Approximate values: calculated results with some random noise added.

Approximate HSE06 charge-state transition level (-2/0) referenced to the VBM for a substitutional Ca impurity at the Y site complexed with H at an interstitial site (Ca_Y–Hᵢ) in cubic Y₂O₃ (Ia3̄, cubic): 3.6 eV.
For a substitutional C impurity at the O site complexed with a substitutional F impurity at the O site (CO–FO) in alpha-quartz SiO₂ (remark: the host may rearrange around C_O–F_O(+3); C_O–F_O(+3) may not be converged; C_O–F_O(+1) has rearranged away from the named sites), the charge-state transition level (+1/+3) under the CBM expected from approximate HSE06 is 7.07 eV.
For CdPSe3 on MoSi2N4, we find the approximate r²SCAN+rVV10 with HSE06 band edges Ec(CdPSe₃) - Ec(MoSi₂N₄) to be about -0.54 eV.
For reference, the approximate r²SCAN+rVV10 with HSE06 band edges Ec(PtSeS) - Ec(SnS) for a PtSeS/SnS van der Waals heterostructure is about -0.64 eV.
For magnesium sitting on aluminum or indium sites where the In₀.₅Al₀.₅As layer meets the underlying InP(001) (1.43×10¹⁴ per cm²), approximate r2SCAN gives the bulk-to-interface segregation energy ΔE_seg (In₀.₅Al₀.₅As bulk reference) as -0.01 eV.
For Al0.6875Ga0.3125As/In0.375Al0.625P on GaAs(001), approximate HSE06 with spin–orbit coupling gives the Ev(Al₀.₆₈₇₅Ga₀.₃₁₂₅As) - Ev(In₀.₃₇₅Al₀.₆₂₅P) as 0.5 eV.
Entry for substitutional S on the Si site (site 1, 3 Ge and 1 Si neighbors) in the film of an amorphous Ti₀.₅₀(Si,Ge)0.50 contact on Si₀.₅Ge₀.₅ (wide sample 6): approximate HSE06 with spin–orbit coupling electron Schottky barrier shift ΔφBn = -0.19 eV.
